Surrogate-model predictions

Task: estimate the ML-estimated r2SCAN+rVV10 result for F-43m NdPdBi(110) with a P21/m Nb2Se3(10-1) overlayer (remark: this method failed a lab check: work of separation).
Answer: W_sep 1 J/m2

Q: What does ML-estimated r2SCAN+rVV10 give for P-3m1 Nd2O3(0001) on Pnma SrIn2O4(001)?
A: The W_sep is 1.5 J/m2.